At the ML-r²SCAN+rVV10 level, amorphous Na52Sr48 oxide (remark: a learned potential made the glass) shows a formation energy of -2.19 eV/atom.
At the ML-r²SCAN+rVV10 level, a-C0.8H0.2 (ρ = 2.335 g/cm³) (remark: a learned potential made the glass) shows a formation energy of 0.41 eV/atom.
At the ML-r²SCAN+rVV10 level, a-In10As52P7S31 (at.%) (remark: a learned potential made the glass) shows a formation energy of -0.09 eV/atom.
According to ML-r²SCAN+rVV10, amorphous Sn66In34 oxide (remark: a learned potential made the glass) has a formation energy of -1.76 eV/atom.
At the ML-r²SCAN+rVV10 level, a-Al0.49Y0.3Sr0.21O1.16N0.16 (remark: a learned potential made the glass) shows a formation energy of -3.17 eV/atom.
According to ML-r²SCAN+rVV10, amorphous Ge25As25Ga40Se10 (remark: a learned potential made the glass) has a formation energy of -0.11 eV/atom.
At the ML-r²SCAN+rVV10 level, non-crystalline Si0.96Mg0.04O1.425N0.356 (remark: a learned potential made the glass) shows a formation energy of -2.50 eV/atom.
According to ML-r²SCAN+rVV10, a-ZrO2–TiO2–Ta2O5 (83.9 mol% ZrO2, 12.4 mol% TiO2, 3.6 mol% Ta2O5) (remark: a learned potential made the glass) has a formation energy of -3.59 eV/atom.
At the ML-r²SCAN+rVV10 level, amorphous Nb67Si24Al9 oxynitride with 31% N (remark: a learned potential made the glass) shows a formation energy of -2.32 eV/atom.
According to ML-r²SCAN+rVV10, a-MgO–Al2O3 (71 mol% MgO, 29 mol% Al2O3) (remark: a learned potential made the glass) has a formation energy of -3.06 eV/atom.
According to ML-r²SCAN+rVV10, a-SnO2–Ga2O3–SiO2 (78.2 mol% SnO2, 11.7 mol% Ga2O3, 10.1 mol% SiO2) (remark: a learned potential made the glass) has a formation energy of -1.88 eV/atom.
According to ML-r²SCAN+rVV10, a-SrO–B2O3 (96.9 mol% SrO, 3.1 mol% B2O3) (remark: a learned potential made the glass) has a formation energy of -2.86 eV/atom.